# Machine-learning estimates for known or invented materials (not calculations)

When trigonal magnesium chloride (0001) grown on hexagonal zinc (0001) is calculated with ML-r²SCAN+rVV10 (remark: this method failed a lab check), the interface separation energy is 0.3 J/m2. When rhombohedral Pd20Te7 (10-11) grown on fcc copper (111), fit 3 is calculated with ML-r²SCAN+rVV10 (remark: this method failed a lab check), the interface separation energy is 2.6 J/m2. We ran ML-r²SCAN+rVV10 on trigonal tellurium (10-10) grown on chalcopyrite CuBS2 (101) (remark: this method failed a lab check) and found that its interface separation energy is 0.6 J/m2. We ran ML-r²SCAN+rVV10 on P63/mmc InGaO3(11-20) on Pn-3m Cu2O(110), fit 2 (remark: this method failed a lab check) and found that its interface separation energy is 1.6 J/m2. When zinc-blende boron nitride (110) grown on orthorhombic Y3TaO7 (010) is calculated with ML-r²SCAN+rVV10 (remark: this method failed a lab check), the interface separation energy is 1.1 J/m2. When tetragonal BaHfN2 (001) grown on rhombohedral NaRhO2 (0001) is calculated with ML-r²SCAN+rVV10 (remark: this method failed a lab check), the interface separation energy is 1.2 J/m2. We ran ML-r²SCAN+rVV10 on tetragonal barium peroxide (001) grown on hexagonal boron nitride (0001) (remark: this method failed a lab check) and found that its interface separation energy is 0.4 J/m2. We ran ML-r²SCAN+rVV10 on orthorhombic magnesium silicon nitride (120) grown on orthorhombic RuGa2 (001) (remark: this method failed a lab check) and found that its interface separation energy is 2.2 J/m2. When tetragonal tin (100) grown on palmierite-type strontium orthovanadate (0001), fit 2 is calculated with ML-r²SCAN+rVV10 (remark: this method failed a lab check), the interface separation energy is 0.4 J/m2. We ran ML-r²SCAN+rVV10 on P6/mmm YSi2(10-10) on P63mc CdS(10-10) (remark: this method failed a lab check) and found that its interface separation energy is 0.7 J/m2. When tetragonal lanthanum oxychloride (001) grown on tetragonal tin dioxide (100) is calculated with ML-r²SCAN+rVV10 (remark: this method failed a lab check), the interface separation energy is 0.3 J/m2. We ran ML-r²SCAN+rVV10 on trigonal titanium diselenide (0001) grown on cubic barium oxide (100) (remark: this method failed a lab check) and found that its interface separation energy is 0.5 J/m2. When rhombohedral NaTmS2 (10-14) grown on orthorhombic thallium fluoride (100) is calculated with ML-r²SCAN+rVV10 (remark: this method failed a lab check), the interface separation energy is 0.4 J/m2. When P-3m1 Ge2As2Te5(0001) on Pa-3 MgTe2(110) is calculated with ML-r²SCAN+rVV10 (remark: this method failed a lab check), the interface separation energy is 0.3 J/m2. We ran ML-r²SCAN+rVV10 on cubic hafnium nitride (100) grown on orthorhombic Ag2BaSnSe4 (010) (remark: this method failed a lab check) and found that its interface separation energy is 1.3 J/m2. When tetragonal NbPd3 (001) grown on tetragonal AlInP2 (100) [zincblende (110)], fit 4 is calculated with ML-r²SCAN+rVV10 (remark: this method failed a lab check), the interface separation energy is 2.9 J/m2. When trigonal magnesium bromide (0001) grown on cubic strontium telluride (100) is calculated with ML-r²SCAN+rVV10 (remark: this method failed a lab check), the interface separation energy is 0.2 J/m2. We ran ML-r²SCAN+rVV10 on rhombohedral KHoS2 (0001) grown on cubic vanadium nitride (100) (remark: this method failed a lab check) and found that its interface separation energy is 0.3 J/m2. We ran ML-r²SCAN+rVV10 on Pm-3m SrMnO3(100) on F-43m GaN(110) (remark: this method failed a lab check) and found that its interface separation energy is 2.6 J/m2. When orthorhombic hafnium monosilicide (001) grown on cubic spinel zinc thioaluminate (100) is calculated with ML-r²SCAN+rVV10 (remark: this method failed a lab check), the interface separation energy is 1.4 J/m2. When 3C-Ag (110) grown on orthorhombic HfGeTe4 (010) is calculated with ML-r²SCAN+rVV10 (remark: this method failed a lab check), the interface separation energy is 0.8 J/m2. When I4/mcm AgAuF4(100) on Amm2 BaTiO3(010) is calculated with ML-r²SCAN+rVV10 (remark: this method failed a lab check), the interface separation energy is 1.3 J/m2. When titanium disilicide (111) (Fddd) grown on orthorhombic germanium monosulfide (100) is calculated with ML-r²SCAN+rVV10 (remark: this method failed a lab check), the interface separation energy is 0.5 J/m2. We ran ML-r²SCAN+rVV10 on cubic LaNi2 (111) grown on hexagonal zinc oxide (0001)B, fit 2 (remark: this method failed a lab check) and found that its interface separation energy is 3.2 J/m2.